At the ML-hybrid DFT (HSE06) level, Li2PdI2Br4 (space group I4/mmm) shows an optical dielectric constant of 8.

At the ML-hybrid DFT (HSE06) level, Bi2SiAsTe6 (space group R-3) shows an estimated bandgap of 1.0 eV.